Machine-learning estimates, not calculations

tetragonal BaCu$_2$O$_2$(100)/tetragonal KAgO(101) interface; ML-r2SCAN+rVV10; ideal work of separation (W$_{sep}$): 0.9 J/m2
Ca(111) on NbC(001) (rock salt structure); ML-r2SCAN+rVV10 (remark: this method has passed no lab check, and failed one on pairs that react); separation work: 1.9 J/m2
orthorhombic Ag$_3$Sn(100)/cubic InAs(110) interface; ML-r2SCAN+rVV10 (remark: this method failed a lab check: work of separation); ideal work of separation (W$_{sep}$): 1 J/m2